ML-r2SCAN+rVV10 predicts that Fm-3m Co2MnSi(111) on Ia-3 La2O3(110) (remark: this method failed a lab check) has a W_sep of 1.9 J/m2.
ML-r2SCAN+rVV10 predicts that C20H14ClAsO2 [P-1, No. 2] has an estimated band gap of 3.0 eV.